Estimates for ideal, clean interfaces

tetragonal TaP(103) on cubic CoAl(100) was studied in ML-r2SCAN+rVV10, where its separation work equals 5.02 J/m^2.
hexagonal WB2(10-12) on cubic TiC(100) was studied in ML-r2SCAN+rVV10, where its separation work equals 2.53 J/m^2.
cubic HfC(100) on hexagonal Sc5Si3(0001) was studied in ML-r2SCAN+rVV10, where its separation work equals 1.94 J/m^2.
a film of Co(0001) on La-terminated X1 oxyorthosilicate-structured La2SiO5(010) was studied in ML-r2SCAN+rVV10 (remark: this method failed a lab check: a work of adhesion's change between two substrates), where its ideal work of separation (W_sep) equals 1.16 J/m^2.
Within ML-r2SCAN+rVV10, a film of Ir(001) on rutile-structured IrO2(100) (remark: this method has passed no lab check, and failed one on pairs that react) is found to have an ideal work of separation (W_sep) of 3.47 J/m^2.
hexagonal Ta2AlC(0001) on hexagonal Sc5Si3(0001) was studied in ML-r2SCAN+rVV10, where its separation work equals 4.21 J/m^2.
Within ML-r2SCAN+rVV10, hexagonal WC(10-10) on rhombohedral Ba2PCl(10-14) (remark: this method failed a lab check: work of separation) is found to have a separation work of 1.54 J/m^2.
cubic Na2Se(111) on trigonal CaCd2Sb2(01-11) was studied in ML-r2SCAN+rVV10, where its separation work equals 0.21 J/m^2.
Within ML-r2SCAN+rVV10, fluorite-type NiSi2(110) on orthorhombic W2C(010) is found to have a separation work of 3.64 J/m^2.
Within ML-r2SCAN+rVV10, cubic LaNi2(111) on B2 TbMg(111) is found to have a separation work of 2.68 J/m^2.
Within ML-r2SCAN+rVV10, orthorhombic Y3Ge4(001) on ilmenite-type CaSnO3(01-12) (remark: this method failed a lab check: work of separation) is found to have a separation work of 2.22 J/m^2.
Within ML-r2SCAN+rVV10, orthorhombic ZrPtGe(001) on cubic HfN(100) is found to have a separation work of 2.71 J/m^2.
K(110) on PdCoO2(01−12) (delafossite structure) was studied in ML-r2SCAN+rVV10 (remark: this method has passed no lab check, and failed one on pairs that react), where its ideal work of separation (W_sep) equals 1.16 J/m^2.
R3m GeTe(11-20) on Pnma SrCaSi(100) was studied in ML-r2SCAN+rVV10, where its separation work equals 1.24 J/m^2.
hcp Os(0001) on orthorhombic SrSi6N8(010) was studied in ML-r2SCAN+rVV10 (remark: this method failed a lab check: work of separation), where its separation work equals 3.2 J/m^2.
tetragonal FePd(101) on enargite Cu3AsS4(010) was studied in ML-r2SCAN+rVV10 (remark: this method failed a lab check: work of separation), where its separation work equals 1.82 J/m^2.
orthorhombic Nb3B4(001) on cubic Mg2Sn(110) was studied in ML-r2SCAN+rVV10 (remark: this method failed a lab check: work of separation), where its separation work equals 2.39 J/m^2.
Within ML-r2SCAN+rVV10, tetragonal TaMoN(001) on monoclinic Pd7Se2(001) is found to have a separation work of 1.82 J/m^2.
orthorhombic VB(010) on cubic La(100) was studied in ML-r2SCAN+rVV10, where its separation work equals 2.95 J/m^2.
cubic CsHgF3(100) on cubic GaN(111)A was studied in ML-r2SCAN+rVV10, where its separation work equals 2.35 J/m^2.
cubic TiRu(110) on orthorhombic BaAg2(011) was studied in ML-r2SCAN+rVV10, where its separation work equals 1.99 J/m^2.
Within ML-r2SCAN+rVV10, tetragonal FePt(001) on cubic YP(100) is found to have a separation work of 2.54 J/m^2.
Within ML-r2SCAN+rVV10, NaTl-type LiGa(111) on chalcopyrite-type CuPN2(110) (remark: this method failed a lab check: work of separation) is found to have a separation work of 1.95 J/m^2.
orthorhombic Hf3AlN(010) on cubic RbBr(100) was studied in ML-r2SCAN+rVV10 (remark: this method failed a lab check: work of separation), where its separation work equals 0.45 J/m^2.
Within ML-r2SCAN+rVV10, rhombohedral NaRhO2(10-14) on zircon-type ZrSiO4(110) is found to have a separation work of 1.09 J/m^2.
body-centered tetragonal In(110) on orthorhombic La3TaO7(100) was studied in ML-r2SCAN+rVV10 (remark: this method failed a lab check: work of separation), where its separation work equals 0.92 J/m^2.
bcc W(100) on fcc Co(100) was studied in ML-r2SCAN+rVV10, where its separation work equals 4.85 J/m^2.
Within ML-r2SCAN+rVV10, zinc-blende ZnTe(110) on orthorhombic SrZnO2(001) is found to have a separation work of 1.17 J/m^2.
Within ML-r2SCAN+rVV10, a film of Co(0001) on rock salt-structured VN(001) (remark: this method has passed no lab check, and failed one on pairs that react) is found to have an ideal work of separation (W_sep) of 2.88 J/m^2.
Within ML-r2SCAN+rVV10, TiSi2(021) (Cmcm) on orthorhombic YGe3(001) is found to have a separation work of 1.88 J/m^2.
Within ML-r2SCAN+rVV10, hexagonal V2AlC(10-10) on hexagonal BaAg5(10-10) is found to have a separation work of 1.49 J/m^2.
Within ML-r2SCAN+rVV10, Fm-3m Ni(110) on Imm2 Cu2GeTe3(010) is found to have a separation work of 2.4 J/m^2.